At the ML-r2SCAN level, tetragonal Mg$_2$CaCu$_2$HgO$_6$ [P4/mmm, no. 123] (300 K) shows an isotope-pure lattice thermal conductivity (LTC) of 6.7 W/m-K.
At the ML-r²SCAN+rVV10 level, the (331) surface of Sc3ZrCu2 [Fd-3m] shows a surface formation energy of 1.72 J/m².
According to ML-HSE06, orthorhombic Si$_6$Sn$_3$Ge$_5$Se$_2$ [Amm2, no. 38] has an estimated E$_g$ of 0.32 eV.
At the ML-r²SCAN+rVV10 level, BL TaPd$_2$Te$_3$ (remark: this method failed a lab check) shows a separation work of 0.367 J/m².